Estimated by a model fitted to DFT

{"compound": "beryllium (0001)/orthorhombic strontium zirconate (010) stack", "method": "surrogate r2SCAN+rVV10", "remark": "this method failed a lab check: work of separation", "work of separation [J/m²]": 1.26}
{"compound": "nickel monosilicide (111)/cubic zirconia (111) stack", "method": "surrogate r2SCAN+rVV10", "remark": "this method failed a lab check: work of separation", "work of separation [J/m²]": 1.5}
{"compound": "Fm-3m Pt(111) on P63/mmc Re(10-11)", "method": "surrogate r2SCAN+rVV10", "work of separation [J/m²]": 6.19}
{"compound": "iridium (111)/cadmium diarsenide (100) stack", "method": "surrogate r2SCAN+rVV10", "remark": "this method failed a lab check: work of separation", "work of separation [J/m²]": 2.2}